At the ML-r²SCAN with HSE06 band edges level, the Sn_In defect in InTa3O9 (C2/m) (remark: further charges may be stable) shows a charge-state transition level (+/0) referenced to the VBM of 3.97 eV.

According to ML-DFT (r2SCAN), FeAlN (P4/mmm) has an intrinsic resistivity at 300 K of 22.9 μΩ-cm.

At the ML model of a dielectric-dependent hybrid+SOC level, SrZr0.75Sn0.25O3/CaZrO3 on KNbO3(001) (remark: this method failed a lab check) shows a VBM of SrZr0.75Sn0.25O3 relative to CaZrO3 of -0.14 eV.

At the ML-vdW-DF-cx level, Zr5Se4 (I4/m) shows a heat of formation of -1.22 eV atom⁻¹.

According to an ML model of the study of a defect (r²SCAN+rVV10, against HSE06's band edges), the H_i defect in LiFe4Cu7Sn4Se16 (C2/m) (remark: further charges may be stable) has a formation energy of the defect with the Fermi level at mid-gap, under growth conditions that favour it of 1.37 eV.

According to ML-r²SCAN+rVV10, Cs2MoO2Se2 (P21/c) has an effective hole mass of 3.5 m₀.

At the ML-r²SCAN+rVV10 level, CaTe (Fm-3m) (at 300 K) shows an isotope-pure lattice thermal conductivity (LTC) of 12.9 W/m-K.

According to ML-DD-RSH-CAM, the Va_O defect in S18H6Cl6N2O4 (P21/c) (remark: further charges may be stable) has a charge-state transition level (0/-) referenced to the VBM of 3.37 eV.

According to ML-DFT (r2SCAN), La and Pd on each other's sites in La4PdSn8 (Pmm2) (charge: 0) has an energy cost of swapping two nearby atoms of 2.67 eV.

According to ML-DFT (r2SCAN), the (131) surface plane of Er5Zr9C3N11 (C2/m) has a WF of 2.24 eV.

According to ML-r²SCAN+rVV10, orthorhombic V2B3 (111)/hexagonal PtSn (10-11) (remark: this method failed a lab check) has a work of separation per unit area of 2.89 J m⁻².

According to ML-r²SCAN+rVV10 with HSE06 band edges, Al (111) on a rutile-structured GeO2 (110) substrate has an n-type Schottky barrier height of 0.43 eV.